Estimates from a network trained on simulations.

Q: What does ML-HSE06 give for C₃H₃NaMnO₆ (P2₁3, #198)?
A: The electronic permittivity is 2.2.

Q: What does ML-HSE06 give for AlClF₄ (P2₁/c, #14)?
A: The electronic permittivity is 2.1.